Machine-learning estimates, not calculations

D03 LaMg₃(111)/hexagonal V₂AlC(0001) interface
functional: ML-predicted r2SCAN+rVV10
work of separation: 2.74 J/m²

Ce(001) deposited on Ta-terminated TaB₂(0001)
functional: ML-predicted r2SCAN+rVV10
remark: this method has passed no lab check, and failed one on pairs that react
work of separation: 3.52 J/m²

Ni(111) on WSi2(101) (molybdenum disilicide structure)
functional: ML-predicted r2SCAN+rVV10
remark: this method has passed no lab check, and failed one on pairs that react
work of separation: 4.46 J/m²

cubic YB₁₂(111)/B2 YbIn(110) interface
functional: ML-predicted r2SCAN+rVV10
work of separation: 3.37 J/m²

tetragonal Y₂BiO₂(001)/cubic CuCl(110) interface
functional: ML-predicted r2SCAN+rVV10
remark: this method failed a lab check: work of separation
work of separation: 1.98 J/m²

Pm-3m Sc3InN(110) on Fm-3m Al(111)
functional: ML-predicted r2SCAN+rVV10
work of separation: 1.86 J/m²

tetragonal Ga₂Te₅(101)/orthorhombic Sr₂PdO₃(001) interface
functional: ML-predicted r2SCAN+rVV10
work of separation: 0.43 J/m²

orthorhombic ScGe(111)/hexagonal Nb₃Te₄(10-10) interface
functional: ML-predicted r2SCAN+rVV10
work of separation: 1.3 J/m²

cubic Cs₂TeCl₆(111)/t-ZrO₂(101) interface
functional: ML-predicted r2SCAN+rVV10
work of separation: 0.39 J/m²

face-centered cubic Au(110)/M-GdNbO₄(010) interface
functional: ML-predicted r2SCAN+rVV10
remark: this method failed a lab check: work of separation
work of separation: 0.63 J/m²

I4/mmm Y2BiO2(001) on P-43m Cu3TaS4(100)
functional: ML-predicted r2SCAN+rVV10
remark: this method failed a lab check: work of separation
work of separation: 1.96 J/m²

orthorhombic YSi(001)/D03-ordered Fe₃Al(100) interface
functional: ML-predicted r2SCAN+rVV10
work of separation: 2.73 J/m²

P6222 TaGe2(0001) on Cmcm CsCuO(110)
functional: ML-predicted r2SCAN+rVV10
remark: this method failed a lab check: work of separation
work of separation: 0.5 J/m²

Fd-3m NdPt2(111) on Pm-3m HoTl(111)
functional: ML-predicted r2SCAN+rVV10
work of separation: 3.46 J/m²

cubic YP(100)/orthorhombic LaRh(010) interface
functional: ML-predicted r2SCAN+rVV10
work of separation: 1.47 J/m²

cubic Mo₃Si(100)/cubic RbBr(100) interface
functional: ML-predicted r2SCAN+rVV10
remark: this method failed a lab check: work of separation
work of separation: 0.78 J/m²

tetragonal Pt₂Si(100)/hexagonal VP(10-10) interface
functional: ML-predicted r2SCAN+rVV10
work of separation: 2.67 J/m²

body-centered cubic Ta(100)/hexagonal Nb₂AlC(10-10) interface
functional: ML-predicted r2SCAN+rVV10
work of separation: 2.94 J/m²

wurtzite-derived Mg₂PN₃(100)/monoclinic Pb₂O₃(10-2) interface
functional: ML-predicted r2SCAN+rVV10
work of separation: 1.43 J/m²

R-3m KLaO2(10-14) on Fm-3m NaI(100)
functional: ML-predicted r2SCAN+rVV10
work of separation: 0.4 J/m²

hexagonal NbB₂(0001)/rhombohedral KYS₂(0001) interface
functional: ML-predicted r2SCAN+rVV10
remark: this method failed a lab check: work of separation
work of separation: 0.47 J/m²

Pnma SrHfO3(001) on F-43m VFeSb(110)
functional: ML-predicted r2SCAN+rVV10
work of separation: 2.19 J/m²

trigonal Ta₂C(01-11)/hexagonal VB₂(10-12) interface
functional: ML-predicted r2SCAN+rVV10
work of separation: 4.29 J/m²

Pm-3n W(110) on F-43m AlSb(110)
functional: ML-predicted r2SCAN+rVV10
remark: this method failed a lab check: work of separation
work of separation: 2.67 J/m²